# Learned estimates of DFT results for possibly hypothetical materials (not simulated directly)

NbGe₂/diamond (111) stack; ML-r2SCAN with HSE06 band edges (remark: this method failed a lab check); Schottky barrier to the conduction band 4.06 eV
In0.375Ga0.625As0.875Sb0.125/In0.75Al0.25As on InP(001); ML-HSE06 with spin–orbit coupling (remark: this method failed a lab check); valence band offset of In₀.₃₇₅Ga₀.₆₂₅As₀.₈₇₅Sb₀.₁₂₅ with respect to In₀.₇₅Al₀.₂₅As 0.23 eV
ML PdSe₂/Zr (0001) interface; ML-r2SCAN+rVV10; work per unit area to rigidly separate the interface 5.59 J m⁻²
Hg₂CuBS₄ [I4̄]; ML-r2SCAN+rVV10; formation energy per atom -0.29 eV atom⁻¹